Surrogate-model predictions

I4/mmm In(101)/Fdd2 Sr$_{3}$As$_{4}$(010) interface by ML-predicted r2SCAN+rVV10 (remark: this method failed a lab check: work of separation) => work of interfacial separation 0.75 J/m2